Rough figures, taken from calculations and perturbed at random

Crystal	Symmetry	Case	Theory	Binding energy for S(O)^{0} + Li(i)^{+} -> (S(O)–Li(i))^{+} (> 0 is attractive) [eV]
beta-gallium oxide	#12	S-Li pair (S(O)–Li(i))	approximate hybrid DFT (HSE06)	0.16